{"formula": "Ca2ZnCdO4", "sg": "R3m", "xc": "ML-r2SCAN, without spin-orbit coupling, over all directions", "electron band mass [m₀]": 0.4}
{"formula": "amorphous SiO2/HfO2 with an oxide layer of 75% Zr and 25% Al", "xc": "ML-r²SCAN", "remark": "a learned potential made the glass; this method failed a lab check; the HfO2 is largely crystalline", "Vth shift [V]": -0.03}